These calculated values have been blurred a little, so none is exact

| Crystal | Symmetry | Case | Functional | Remark | Result |
|---|---|---|---|---|---|
| GaP | F-43m | As migration by the vacancy mechanism, zinc-blende, on P's site, paired with a vacancy of P, charge +1 | approximate r²SCAN | - | migration barrier (in all three dimensions) 2.94 eV |
| C | Fd-3m | migration of the In_C–V_C pair, diamond-cubic, q = -2, unpaired electrons: 1 | approximate r²SCAN | r2SCAN's barrier changed by -0.86 eV from the smaller supercell to the larger, so it may not be converged in the cell's size | migration barrier (in all three dimensions) 10.05 eV |
| Sc2O3 | Ia-3 | migration of the N_O–V_O pair, bixbyite, q = +1 | approximate HSE | - | migration barrier (in all three dimensions) 1.87 eV |
| Ga2O3 | C2/m | Ni_i diffusion, β-phase, q = +1, unpaired electrons: 1 | approximate r²SCAN | - | migration barrier (along [0 1 0]) 0.52 eV |
| BN | F-43m | H_i diffusion, zinc-blende, q = -1 | approximate r²SCAN | - | migration barrier (in all three dimensions) 1.07 eV |
| GeO2 | P42/mnm | migration of the Y_Ge–V_Ge pair, rutile, q = -5 | approximate r²SCAN | The guest and the vacancy have formal charges of one sign, so they may repel, and be kept together only by the definition | migration barrier (within the (1 1 0) plane) 2.55 eV |
| WS2 | P63/mmc | In_i diffusion, bulk 2H, q = +1 | approximate HSE | r2SCAN's barrier changed by -0.28 eV from the smaller supercell to the larger, so it may not be converged in the cell's size | migration barrier (within the (0 0 1) plane) 0.8 eV |
| AlN | - | Br_i diffusion, q = -1 | approximate r²SCAN | r2SCAN's barrier changed by +0.30 eV from the smaller supercell to the larger, so it may not be converged in the cell's size | migration barrier (within the (0 0 1) plane) 1.22 eV |
| Y3Al5O12 | Ia-3d | Na_i diffusion, garnet, q = +1 | approximate r²SCAN | - | migration barrier (along [1 -1 1]) 0.74 eV |
| Ge | - | migration of the C_Ge–V_Ge pair, q = -2 | approximate r²SCAN | - | migration barrier (in all three dimensions) 2.36 eV |
| ZrO2 | P21/c | migration of the S_O–V_O pair, monoclinic, q = +2 | approximate r²SCAN | - | migration barrier (within the (1 0 0) plane) 1.66 eV |
| YF3 | Pnma | Cr_i diffusion, orthorhombic, q = 0, unpaired electrons: 4 | approximate r²SCAN | - | migration barrier (along [0 1 0]) 0.03 eV |
| AlAs | F-43m | Fe migration by the interstitial mechanism, zinc-blende, charge +1, unpaired electrons: 3 | approximate HSE | - | migration barrier (in all three dimensions) 0.55 eV |
| SnO | P4/nmm | Na migration by the interstitial mechanism, tetragonal, charge +1 | approximate HSE | - | migration barrier (within the (0 0 1) plane) 0.44 eV |
| HfZrO4 | Pc | S migration by the interstitial mechanism, ordered ferroelectric, charge +2 | approximate HSE | - | migration barrier (along [1 0 0]) 0.93 eV |
| MoS2 | P63/mmc | In_i diffusion, bulk 2H, q = +1 | approximate r²SCAN | r2SCAN's barrier changed by -0.25 eV from the smaller supercell to the larger, so it may not be converged in the cell's size | migration barrier (within the (0 0 1) plane) 0.87 eV |
| GaN | - | migration of the Fe_Ga–V_Ga pair, q = -3, unpaired electrons: 5 | approximate r²SCAN | - | migration barrier (within the (0 0 1) plane) 2 eV |
| BAs | F-43m | Cl_i diffusion, zinc-blende, q = -1 | approximate r²SCAN | - | migration barrier (in all three dimensions) 1.69 eV |
| ordered Si0.5Ge0.5 | F-43m | Sn_i diffusion, ordered zinc-blende, q = +2 | approximate r²SCAN | In r2SCAN, at the highest saddle, a mostly empty level lies below the host's valence edge, so the defect may not quite hold this charge there; At the highest saddle the closed shell isn't the lowest electronic state | migration barrier (in all three dimensions) 1.55 eV |
| CaF2 | Fm-3m | migration of the Cd_Ca–V_Ca pair, fluorite-type, q = -2 | approximate r²SCAN | - | migration barrier (in all three dimensions) 2.1 eV |
| HfO2 | Pca21 | W_i diffusion, polar orthorhombic, q = +6 | approximate HSE | - | migration barrier (along [0 0 1]) 1.95 eV |
| InGaZnO4 | P2/m | Pt_i diffusion, ordered crystalline, q = +2 | approximate HSE | - | migration barrier (along [0 1 0]) 2.33 eV |
| LaAlO3 | R-3c | Ta_i diffusion, rhombohedral, q = +5 | approximate r²SCAN | In r2SCAN a form with the displaced host atom further from the guest, or the host further rearranged, lies up to 0.7 eV below the lowest compact form | migration barrier (in all three dimensions) 4.72 eV |
| ZrSiO4 | I41/amd | Ta_i diffusion, zircon-type, q = +5 | approximate r²SCAN | - | migration barrier (along [0 0 1]) 1.67 eV |